These calculated values have been blurred a little, so none is exact

Crystal	Symmetry	System	Method	Result
ordered Hf0.5Zr0.5O2	Pc	nearest-neighbor Va(O)–W(Hf) pair, chemically ordered alloy	approximate HSE06	(+4/+3) CTL above the VBM 2.84 eV
4H-SiC	P63mc	P on Si's site next to interstitial H	approximate HSE06	(+2/0) CTL above the VBM 1.28 eV